These notes report only estimates from a machine-learned model of what the named methods would give, not calculations or measurements. Some random noise has been added.

Next is a silicon vacancy adjacent to scandium substituting for germanium in zinc-blende Si0.5Ge0.5 (F-43m, ordered alloy structure), where ML-HSE06 puts the E_bind (energy cost of separating the pair) for neutral pair from neutral constituents at 3.12 eV.
Property: bulk-to-interface transfer energy (dopant energy at the best interface site minus that in the semiconductor); system: a single nickel interstitial at the junction of a-Al2Si2O7 and Ge(001) (remark: an idealized interface; a learned potential made the glass); ML-r2SCAN value: about -0.20 eV.
The ML-r2SCAN prediction for the work of separation after relaxation of Mg(0001) on TiB(210) with fluorine at a coverage of 0.78 ML trapped beneath the film (remark: not checked against measurements) is about 1.4 J/m^2.
If ML-HSE06 is used for a N dopant on a Ge site complexed with a Pd dopant on a Ge site in zincblende SiGe (an ordered alloy), the resulting pair binding energy for neutral defects (energy cost of separating the pair) is about 1.3 eV.
ML-r2SCAN relaxed work of separation (cost per unit area of detaching the film, with the impurity on the more favourable face) for the Ag(111)/Ta-terminated ε-TaN-structured TaN(0001) boundary decorated with an amount of magnesium equivalent to 0.38 ML (remark: not checked against measurements): 2.19 J/m^2.
ML-HSE06 pairing energy for neutral defects (energy cost of separating the pair) for a Hf interstitial defect adjacent to a Sc interstitial defect in zinc-blende SiGe (ordered mixed crystal): 1.5 eV.
ML-HSE06 predicts the binding energy (positive if they attract) (between neutral defects) for a Br–Sb defect pair (Br_Ge–Sb_Si) in zincblende Si0.5Ge0.5 (atomically ordered alloy) to be about 1.7 eV.
The ML-r2SCAN segregation energy (energy change on moving the dopant from inside the semiconductor to its most stable interface site) for the platinum interstitial at the interface between PtGe (MnP type) and Si(111) (remark: an idealized interface) is about -1.1 eV.
Our ML-HSE06 estimate of the interstitial trapping energy (energy before capture minus energy after, neutral charge states throughout) for the F_i defect bound to the vacancy-dopant cluster PV in diamond-cubic Ge is 2.0 eV.
Here the separation energy per unit area (after relaxation, impurity kept on the side that minimizes the energy) for Mo(110) deposited over a sheet density of 1.2e15 manganese atoms per cm² on TiO2-terminated SrTiO3(001) (remark: not checked against measurements) is given by ML-r2SCAN as 2.6 J/m^2.
The table lists the ML-HSE06 binding energy (positive if they attract) (between neutral defects) for a Sb–Ni defect pair (Sb_C–Ni_Si) in 3C-SiC as 3.4 eV.
With the ML-HSE06 functional, the binding energy (positive if they attract) (between neutral defects) for the complex formed by a Sb substitutional on Ge and the O vacancy in α-quartz GeO2 works out to 1.89 eV.
The interfacial work of separation (both surfaces relaxed, impurity retained by the one that binds it more strongly) for Rh(111)/α-silicon nitride-structured Si3N4(0001) with 7.7 chlorine atoms per square nanometre between film and substrate (remark: this method failed its lab check), according to ML-r2SCAN+rVV10, is 0.4 J/m^2.
Note on Hf on Ti's site next to interstitial Mn in tetragonal SrTiO3 (I4/mcm): binding energy E_b (isolated defects minus complex) for neutral pair from neutral constituents with ML-HSE06 is 0.4 eV.
